## La2Mg9In9Ag2 (P21/c)
ML-r2SCAN results
dip position in the reflection spectrum: 530 nm

## Ga₆HfAu (P4/mmm, No. 123)
ML-r2SCAN results
dip position in the reflection spectrum: 564 nm

## Sc4AgBiSb4 (Cm)
ML-r2SCAN results
dip position in the reflection spectrum: 551 nm

## PtLa₂Ge₃ (P6/mmm, No. 191)
ML-r2SCAN results
dip position in the reflection spectrum: 443 nm